Estimated by a model fitted to DFT

Calculations on the Li-Cu pair (Li(i)–Cu(i)) in c-Si with estimated HSE06 (remark: shallow levels aren't counted) yield a (+/0) CTL above the VBM of 0.93 eV.
With ML-HSE06, we obtain for the Co-Li pair (Co(i)–Li(Mg)) in rock-salt MgO (remark: shallow levels aren't counted) a (2+/+) CTL above the VBM of 1.54 eV.